According to ML-r2SCAN, Ir<sub>2</sub>MgCaSi<sub>2</sub> [P-3m1] has a bare plasma frequency ω<sub>pl</sub> of 5.5 eV.
According to ML-r2SCAN, ZrLa<sub>2</sub>Ca<sub>3</sub>Se<sub>6</sub> [Cm] has a bare plasma frequency ω<sub>pl</sub> of 2.3 eV.